Neural-network predictions for known or invented materials (not first-principles results):

- Bi2 Ca6 K1 O11 [I-4]: ML-r2SCAN shear modulus 49.1 GPa
- Ag2CuTa4O12 [C2/c]: ML-r2SCAN+U shear modulus 63 GPa